nickel subsulfide (10-11)/arsenic telluride (100) by ML-r2SCAN+rVV10 (remark: this method failed a lab check) => W_sep 0.52 J/m^2
Pm-3m Rb3AuO(100) on P-3m1 BaMg2P2(0001) by ML-r2SCAN+rVV10 (remark: this method failed a lab check) => W_sep 1.00 J/m^2